Machine-learning estimates, not calculations

## Fm-3m LaSb(100) on P63/mmc TaS2(0001)
ML-predicted r2SCAN+rVV10 results
work of separation: 0.98 J/m^2

## TiGe$_{2}$ (111) (Fddd)/LaCuOS (001) (P4/nmm) interface
ML-predicted r2SCAN+rVV10 results
remark: this method failed a lab check: work of separation
work of separation: 1.69 J/m^2

## Pnma IrGe(011) on F-43m AlP(100)
ML-predicted r2SCAN+rVV10 results
remark: this method failed a lab check: work of separation
work of separation: 2.16 J/m^2

## PdCoO$_{2}$ (01-15) (R-3m)/BaMoO$_{3}$ (110) (Pm-3m) interface
ML-predicted r2SCAN+rVV10 results
work of separation: 1.53 J/m^2